Machine-learning estimates, not calculations

{"formula": "rhombohedral LaAlO3", "case": "Cr interstitial carrying total charge +2", "xc": "ML-HSE06", "activation energy for migration [eV]": 1.65}
{"formula": "SiC", "sg": "P63mc", "case": "migration of interstitial Mn, 4H, charge +1", "xc": "ML-HSE06", "hopping barrier for long-range diffusion [eV]": 3.38}
{"formula": "tetragonal ZrO2", "case": "0 state of interstitially diffusing Fe", "xc": "estimated r2SCAN", "long-range migration barrier [eV]": 1.43}
{"formula": "C", "sg": "Fd-3m", "case": "0 state of Fe_i, diamond-cubic", "xc": "ML-r2SCAN", "migration barrier [eV]": 1.26}
{"formula": "WSe2", "sg": "P63/mmc", "case": "interstitial Ni carrying total charge +1, bulk 2H", "xc": "ML-predicted HSE06", "migration enthalpy [eV]": 0.82}
{"formula": "La2O3", "case": "interstitial Cd, q = +2, hexagonal", "xc": "ML-r2SCAN", "long-range migration barrier [eV]": 0.67}
{"formula": "rutile GeO2", "case": "diffusing Se interstitials, q = +1", "xc": "ML-predicted r2SCAN", "migration barrier [eV]": 0.83}
{"formula": "GaAs", "sg": "F-43m", "case": "Hf in interstitial configuration in charge state +2, zinc-blende", "xc": "estimated r2SCAN", "energy barrier for diffusion (excluding formation) [eV]": 1.74}
{"formula": "ZnTe", "sg": "F-43m", "case": "interstitial He diffusion, zinc-blende, charge 0", "xc": "ML-HSE06", "migration barrier [eV]": 0.57}
{"formula": "SiGe", "sg": "F-43m", "case": "P(i) in charge state +3, ordered zinc-blende", "xc": "ML-estimated HSE06", "migration barrier [eV]": 1.18}
{"formula": "Al", "case": "Be(Al) diffusing via V(Al), fcc", "xc": "surrogate r2SCAN", "diffusion barrier [eV]": 0.92}
{"formula": "zinc-blende ZnSe", "case": "S(Se) diffusing via V(Se) with charge 0", "xc": "ML-estimated HSE06", "migration enthalpy [eV]": 2.31}
{"formula": "TiSi2", "sg": "Fddd", "case": "O migration by the vacancy mechanism, C54, on Ti's site, paired with a vacancy of Ti", "xc": "ML-estimated r2SCAN", "migration barrier [eV]": 4.32}
{"formula": "HfSiO4", "sg": "I41/amd", "case": "Au migration by the interstitial mechanism, zircon-type, charge 0", "xc": "surrogate r2SCAN", "energy barrier for diffusion (excluding formation) [eV]": 0.23}